Machine-learning estimates, not calculations

Calculations on P63/mmc V2GaC(10-10) on I4/mmm Ba2ZrS4(110) with surrogate r²SCAN+rVV10 (remark: this method failed a lab check: work of separation) yield an interface separation energy of 0.93 J m-2.
Calculations on the cubic YMg (111)/orthorhombic GdAlO3 (110) interface with surrogate r²SCAN+rVV10 (remark: this method failed a lab check: work of separation) yield an interface separation energy of 2.15 J m-2.
Calculations on the orthorhombic HfTe5 (010)/rhombohedral NaYS2 (10-11) interface with surrogate r²SCAN+rVV10 (remark: this method failed a lab check: work of separation) yield an interface separation energy of 0.31 J m-2.
Calculations on the post-perovskite CaPtO3 (010)/orthorhombic Ba3P4 (010) interface with surrogate r²SCAN+rVV10 yield an interface separation energy of 2.74 J m-2.
Calculations on Fd-3m LuIr2(100) on P-1 HfZrO4(001) [baddeleyite (001)] with surrogate r²SCAN+rVV10 (remark: this method failed a lab check: work of separation) yield an interface separation energy of 2.46 J m-2.
With surrogate r²SCAN+rVV10, we obtain for P63/mmc NiAs(10-10) on Fd-3m PrMg2(110) an interface separation energy of 2.72 J m-2.
Calculations on the cubic LaMg (100)/tetragonal LaCuOS (102) interface with surrogate r²SCAN+rVV10 (remark: this method failed a lab check: work of separation) yield an interface separation energy of 1.59 J m-2.
With surrogate r²SCAN+rVV10, we obtain for I41/amd YSi2(001) on Fm-3m ThN(100) an interface separation energy of 1.96 J m-2.
Calculations on P63/mcm Nb5N6(10-12) on P63/mmc Ti3Al(0001) with surrogate r²SCAN+rVV10 yield an interface separation energy of 4.03 J m-2.
With surrogate r²SCAN+rVV10, we obtain for the rhombohedral IrF3 (01-12)/monoclinic Nb2O5 (100) interface an interface separation energy of 1.57 J m-2.
Calculations on P42/mnm RuO2(110) on Pa-3 MgTe2(100) with surrogate r²SCAN+rVV10 (remark: this method failed a lab check: work of separation) yield an interface separation energy of 1.33 J m-2.
With surrogate r²SCAN+rVV10, we obtain for Cmcm VB(111) on Cmce CoGe2(110) an interface separation energy of 3.8 J m-2.
With surrogate r²SCAN+rVV10, we obtain for the tetragonal ZnCN2 (110)/tetragonal CaMoO4 (101) interface an interface separation energy of 0.97 J m-2.
Calculations on the cubic CsAu (110)/cubic BaSnO3 (100) interface with surrogate r²SCAN+rVV10 yield an interface separation energy of 0.98 J m-2.
Calculations on the cubic YZn (110)/bcc V (100) interface with surrogate r²SCAN+rVV10 yield an interface separation energy of 3.1 J m-2.
With surrogate r²SCAN+rVV10, we obtain for the scheelite-type CaZnF4 (101)/hexagonal CdS (11-20) interface an interface separation energy of 0.6 J m-2.
Calculations on the cubic SrTl (111)/cubic Ge (100) interface with surrogate r²SCAN+rVV10 (remark: this method failed a lab check: work of separation) yield an interface separation energy of 1.75 J m-2.
Calculations on the rhombohedral RbLaS2 (0001)/cubic RbI (110) interface with surrogate r²SCAN+rVV10 yield an interface separation energy of 0.29 J m-2.
Calculations on the C40 TaGe2 (0001)/cubic ZrIr3 (111) interface with surrogate r²SCAN+rVV10 yield an interface separation energy of 4.58 J m-2.
With surrogate r²SCAN+rVV10, we obtain for the body-centered tetragonal In (001)/cubic YH2 (111) interface an interface separation energy of 1.24 J m-2.
With surrogate r²SCAN+rVV10, we obtain for Pm-3m CuAu3(110) on I-4 ZnIn2Se4(100) (remark: this method failed a lab check: work of separation) an interface separation energy of 1.08 J m-2.
Calculations on the TiO2 (101) (anatase type)/Bi (0001) interface with surrogate r²SCAN+rVV10 (remark: this method failed a lab check: a work of adhesion's change between two substrates) yield a work of interfacial separation per unit area of 0.32 J m-2.
Calculations on the hexagonal YB2 (10-11)/cubic CoSi (100) interface with surrogate r²SCAN+rVV10 yield an interface separation energy of 2.84 J m-2.
Calculations on the orthorhombic Mo2C (101)/α-Ga (111) interface with surrogate r²SCAN+rVV10 yield an interface separation energy of 3.33 J m-2.